Learned estimates of DFT results for real and hypothetical materials (not calculations):

formula	functional	remark	conduction band offset ΔEc (positive if lower in Sr0.5Pb0.5ZrO3) [eV]
Pb0.5Sr0.5ZrO3/LaY0.5Al0.5O3 interface (substrate: SrSnO3(001))	an ML model of a dielectric-dependent hybrid + SOC	this method failed a lab check	1.65